* amorphous Al56Ge36Bi8 oxide: ML-DFT-r2SCAN (remark: a learned potential made the glass) static dielectric constant 9
* a-Si–La–O–N (37 at.% Si, 2.8 at.% La, 24.1 at.% O and 36.1 at.% N): ML-DFT-r2SCAN (remark: a learned potential made the glass) static dielectric constant 8
* amorphous As81Sn19 oxide: ML-DFT-r2SCAN (remark: a learned potential made the glass) static dielectric constant 9
* a-Ti13.3Ge10.3Si9.7O66.7: ML-DFT-r2SCAN (remark: a learned potential made the glass) static dielectric constant 9
* a-GeSbTeSe (atomic ratio Ge:Sb:Te:Se = 38:10:14:38): ML-DFT-r2SCAN (remark: a learned potential made the glass) static dielectric constant 24
* amorphous Ni65Cu35 oxide: ML-DFT-r2SCAN (remark: a learned potential made the glass) static dielectric constant 13
* a-Sr–W–O–N (43 at.% Sr, 7.6 at.% W, 16.8 at.% O and 32.6 at.% N): ML-DFT-r2SCAN (remark: a learned potential made the glass) static dielectric constant 14
* a-Al25.6Hf9.7Sr3.5O61.2: ML-DFT-r2SCAN (remark: a learned potential made the glass) static dielectric constant 11
* amorphous La81Pb13Se6 oxide: ML-DFT-r2SCAN (remark: a learned potential made the glass) static dielectric constant 24
* amorphous B50N26Si24 at 2.115 g/cm³: ML-DFT-r2SCAN (remark: a learned potential made the glass) static dielectric constant 12
* a-Si–Hf–Zr–O–N (19.9 at.% Si, 13.5 at.% Hf, 6.4 at.% Zr, 21.7 at.% O and 38.6 at.% N): ML-DFT-r2SCAN (remark: a learned potential made the glass) static dielectric constant 16
* amorphous Fe70Zr16Co14 oxide: ML-DFT-r2SCAN (remark: a learned potential made the glass) static dielectric constant 17
* amorphous Sc67B24Zn9 oxide: ML-DFT-r2SCAN (remark: a learned potential made the glass) static dielectric constant 15
* amorphous Ge24Te47S29: ML-DFT-r2SCAN (remark: a learned potential made the glass) static dielectric constant 16
* a-Hf27.2Ge3.8Ba3.4O65.5: ML-DFT-r2SCAN (remark: a learned potential made the glass) static dielectric constant 17
* amorphous Ge40As26Te14S20: ML-DFT-r2SCAN (remark: a learned potential made the glass) static dielectric constant 20
* a-Al28.7B7.5Ti3.1O60.6: ML-DFT-r2SCAN (remark: a learned potential made the glass) static dielectric constant 8
* a-P15.1Si9Al5.8B2.3O67.8: ML-DFT-r2SCAN (remark: a learned potential made the glass) static dielectric constant 4.3
* a-Si25.6Al4.8Zr3.8O65.9: ML-DFT-r2SCAN (remark: a learned potential made the glass) static dielectric constant 5.0
* amorphous Si92Sr8 oxynitride with 17% N: ML-DFT-r2SCAN (remark: a learned potential made the glass) static dielectric constant 5.4
* amorphous Hf46Zr29Ge25 oxynitride with 54% N: ML-DFT-r2SCAN (remark: a learned potential made the glass) static dielectric constant 23
* a-Zr12.4Al12.4La10.1Bi2.6O62.5: ML-DFT-r2SCAN (remark: a learned potential made the glass) static dielectric constant 20
* amorphous Nb56Ti29Ta15 oxide: ML-DFT-r2SCAN (remark: a learned potential made the glass) static dielectric constant 25
* amorphous Nb57Sr43 oxynitride with 47% N: ML-DFT-r2SCAN (remark: a learned potential made the glass) static dielectric constant 18